Formula  Method  Energy per unit interface area [J/m2]
FeB$_{4}$ on an AlN(000$\bar{1}$) substrate  ML-DFT (r2SCAN)  2.27
LaC$_{2}$ on an AlGaAs$_{2}$(001) substrate  ML-DFT (r2SCAN)  -0.40
HfB$_{2}$ on a Si(110) substrate  ML-DFT (r2SCAN)  1.85
V2H on BeTe(001)  ML-DFT (r2SCAN)  1.20
Mo$_{3}$Si on an AlGaN$_{2}$(000$\bar{1}$) substrate  ML-DFT (r2SCAN)  1.69
Ir on an AlSb(110) substrate  ML-DFT (r2SCAN)  0.03
Sc$_{5}$Sn$_{3}$ on a Ge(111) substrate  ML-DFT (r2SCAN)  -0.30
MgCu$_{2}$ on a SiGe(001) substrate  ML-DFT (r2SCAN)  0.62
NbRh$_{3}$ on a ZnO(000$\bar{1}$) substrate  ML-DFT (r2SCAN)  1.21
Ti$_{3}$Rh$_{5}$ on a CdSe(000$\bar{1}$) substrate  ML-DFT (r2SCAN)  0.77
PdPb$_{2}$ on a Ge(001) substrate  ML-DFT (r2SCAN)  0.59
ErPt$_{3}$ on an AlSb(001) substrate  ML-DFT (r2SCAN)  -0.09
SnP$_{3}$ on an α-Ga$_{2}$O$_{3}$(0001) substrate  ML-DFT (r2SCAN)  0.87
ZrAg on a Cd$_{2}$SeTe(001) substrate  ML-DFT (r2SCAN)  -0.55
Ta5As4 on AlAs(001)  ML-DFT (r2SCAN)  1.29
Ru$_{2}$B$_{3}$ on a H-terminated diamond(110) substrate  ML-DFT (r2SCAN)  1.43
NbSi$_{2}$ on a CdSe(10$\bar{1}$0) substrate  ML-DFT (r2SCAN)  1.47
ScCu$_{2}$Ga on a CdTe(110) substrate  ML-DFT (r2SCAN)  -0.07
Os on AlGaN2(10-10)  ML-DFT (r2SCAN)  3.47
Yb3Ge5 on CdZnTe2(110)  ML-DFT (r2SCAN)  0.04
Pt$_{7}$Cu on an InGaAs$_{2}$(001) substrate  ML-DFT (r2SCAN)  -0.04
TaRu on a Si(111) substrate  ML-DFT (r2SCAN)  -0.21
YGa$_{2}$ on a Si(111) substrate, with segregated B  ML-DFT (r2SCAN)  0.62
ZrAg on a BP(110) substrate  ML-DFT (r2SCAN)  0.24
HfAl$_{3}$ on a SiGe(110) substrate  ML-DFT (r2SCAN)  1.09
YCu2 on AlGaAs2(110)  ML-DFT (r2SCAN)  -0.61
Fe3Si on c-BN(110)  ML-DFT (r2SCAN)  4.45
Yb$_{3}$Si$_{5}$ on a 3C-SiC(001) substrate  ML-DFT (r2SCAN)  2.03
Ti$_{3}$AlC$_{2}$ on a BP(001) substrate  ML-DFT (r2SCAN)  -0.52
ScPd$_{2}$Ga on a β-Ga$_{2}$O$_{3}$(100) substrate  ML-DFT (r2SCAN)  -1.73
Cd on a BAs(110) substrate  ML-DFT (r2SCAN)  1.06
Ti$_{5}$Ge$_{3}$ on a BP(001) substrate  ML-DFT (r2SCAN)  1.13